# Neural-network predictions for real and hypothetical materials (not calculations)

crystal & symmetry & case & functional & remark & result \\
\hline
scandium gallium oxide Sc$_4$Ga$_2$O$_9$ & P2$_1$/c, no. 14 & - & ML-r²SCAN & - & mean lattice thermal conductivity with one isotope of each element at 300 K by the Boltzmann equation in r2SCAN 4.2 W/(m K) \\
melt-quenched amorphous TiO$_2$-SiO$_2$-Ta$_2$O$_5$ (molar ratio 68.1:22:9.9) & - & - & ML-r²SCAN & a learned potential made the glass & formation energy -2.86 eV/atom \\
La on top of Al$_2$O$_3$ & - & - & ML-r²SCAN & a learned potential made the glass; this method failed a lab check & effective work function 3.46 eV \\
Sc$_6$IrSn$_2$ intermetallic & P-62m, no. 189 & - & ML-r²SCAN & - & plasma frequency 2.30 eV \\
Ba$_8$Sb$_4$H$_2$O & I4/mmm, no. 139 & - & ML-HSE & - & electronic permittivity 7.66 \\
bilayer of MoZnTeO$_6$ & - & - & ML-r²SCAN+rVV10 & this method failed a lab check & work of separation 0.539 J/m² \\
zinc blende beryllium telluride & - & Pb at the Te position & an ML model of the study of a defect (r²SCAN, against HSE06's band edges) & further charges may be stable & defect's formation energy in mid-gap, under the growth that favours it 3.11 eV \\
YRh5 on Si(111), with segregated S & - & - & ML-r²SCAN & - & interface energy -3.11 J/m² \\
radium iron oxide RaFeO$_2$ & P6$_3$/mmc, no. 194 & Mg at the Fe position, in the growth regime where the defect forms most readily & ML-r²SCAN with HSE06 band edges & further charges may be stable & formation energy with Fermi level in mid gap 0.76 eV \\
GaSb–In$_{0.75}$Al$_{0.25}$As$_{0.875}$Sb$_{0.125}$ heterointerface on AlSb(110) & - & - & ML-HSE06+SOC & this method failed a lab check & hole barrier from the first layer into the second 0.53 eV \\
Y2Ti15Ni2 & R-3m & (10-11) surface & ML-RPBE & - & adsorption energy of CH3 by RPBE -0.17 eV \\
Nb$_5$BeSi$_2$B$_6$ & Immm, no. 71 & - & ML-GGA-PBEsol & - & phonon-limited resistivity at 300 K 16.4 μΩ cm \\
KNaSnSi$_3$As$_6$ & P-1, no. 2 & Li at the K position, in the growth regime where the defect forms most readily & ML-r²SCAN with HSE06 band edges & further charges may be stable & formation energy with Fermi level in mid gap 0.37 eV \\
calcium lanthanum tantalum oxide Ca$_2$LaTaO$_6$ & P2$_1$, no. 4 & (0 1 1) face & ML-r²SCAN & - & surface energy 1.21 J/m2 \\
Cs2Mg2O3 & I213 & temperature: 300 & ML-r²SCAN & - & mean lattice thermal conductivity with one isotope of each element at 300 K by the Boltzmann equation in r2SCAN 2.38 W/(m K) \\
Bi24O33(AsO4)2 & P222 & (011) surface & ML-r²SCAN & - & surface energy 0.48 J/m2 \\